Machine-learning estimates, not calculations

FeB-type HfSi(111) covered by Mg(0001) by ML-estimated r2SCAN+rVV10 (remark: this method has passed no lab check, and failed one on pairs that react) => work of separation 1.86 J/m²